Approximate values from a learned model for known or invented materials (not simulated directly)

| compound | space group | system | method | remark | (+1/0) CTL above the VBM [eV] |
|---|---|---|---|---|---|
| orthorhombic Sc2S3 (scandium(III) sulfide) | Fddd, No. 70 | hydrogen interstitial (H_i) | ML-DFT-HSE06 | further charges may be stable | 1.97 |
| orthorhombic PbTiO3 (lead titanate) | C222_1, No. 20 | chromium at the titanium position (Cr_Ti) | ML-r2SCAN with HSE06 band edges | further charges may be stable | 0.99 |
| tetragonal In2Te2S | I4_1md, No. 109 | iodine at the tellurium position (I_Te) | ML-DFT-HSE06 | further charges may be stable | 1.71 |
| rhombohedral ordered CdSe0.2S0.8 | R3m, No. 160 | iodine at the selenium position (I_Se) | ML-DFT-HSE06 | further charges may be stable | 1.68 |